ML estimates (not calculations)

[ML-r²SCAN] largely disordered CrZr on amorphous Al2O3 (remark: a learned potential made the glass): work per unit area to separate the interface without relaxation = 3.99 J m⁻²
[ML-r²SCAN] crystalline Ni₃Hf gate electrode on Al₂O₃ (remark: a learned potential made the glass): work per unit area to separate the interface without relaxation = 3.12 J m⁻²
[ML-r²SCAN] crystalline Nb₃Au gate electrode on HfO₂, with 2 O/nm² at the interface (remark: a learned potential made the glass): work per unit area to separate the interface without relaxation = 3.16 J m⁻²
[ML-r²SCAN] CoTa gate electrode on SiO₂ (remark: a learned potential made the glass): work per unit area to separate the interface without relaxation = 1.79 J m⁻²
[ML-r²SCAN] Au₃Ru gate electrode on HfSiO₄ (remark: a learned potential made the glass): work per unit area to separate the interface without relaxation = 0.30 J m⁻²
[ML-r²SCAN] Au₃Sn gate electrode on HfO₂ (remark: a learned potential made the glass): work per unit area to separate the interface without relaxation = 0.60 J m⁻²
[ML-r²SCAN] Cd₃Pd gate electrode on HfO₂, with 2 O/nm² at the interface (remark: a learned potential made the glass): work per unit area to separate the interface without relaxation = 2.13 J m⁻²
[ML-r²SCAN] crystalline Nb₃YN₄ gate electrode on Al₂O₃ (remark: a learned potential made the glass): work per unit area to separate the interface without relaxation = 1.56 J m⁻²
[ML-r²SCAN] largely disordered ReV gate electrode on HfO₂ (remark: a learned potential made the glass): work per unit area to separate the interface without relaxation = 3.32 J m⁻²
[ML-r²SCAN] Sc₃Ti gate electrode on Al₂O₃ (remark: a learned potential made the glass): work per unit area to separate the interface without relaxation = 4.53 J m⁻²
[ML-r²SCAN] crystalline Zr₃MoC₄ gate electrode on ZrO₂, with 2 O/nm² at the interface (remark: a learned potential made the glass): work per unit area to separate the interface without relaxation = 4.08 J m⁻²
[ML-r²SCAN] crystalline Nb₃YN₄ gate electrode on HfO₂, with 7 O/nm² at the interface (remark: a learned potential made the glass): work per unit area to separate the interface without relaxation = 4.37 J m⁻²
[ML-r²SCAN] crystalline ZrC gate electrode on ZrO₂, with 2 O/nm² at the interface (remark: a learned potential made the glass): work per unit area to separate the interface without relaxation = 4.15 J m⁻²
[ML-r²SCAN] largely disordered LaRe gate electrode on HfSiO₄, with 7 O/nm² at the interface (remark: a learned potential made the glass): work per unit area to separate the interface without relaxation = 2.49 J m⁻²
[ML-r²SCAN] crystalline OsRh on amorphous Al2O3 (remark: a learned potential made the glass): work per unit area to separate the interface without relaxation = 1.32 J m⁻²
[ML-r²SCAN] MoZr gate electrode on SiO₂ (remark: a learned potential made the glass): work per unit area to separate the interface without relaxation = 2.63 J m⁻²